Formula	Space group	Method	Formation energy from the elements [eV atom⁻¹]
SrY₂F₈	P4/mmm, no. 123	ML-r2SCAN meta-GGA	-3.92
La₇Er₃Ni₃Ge₆	Pnma, no. 62	ML-r2SCAN meta-GGA	-0.81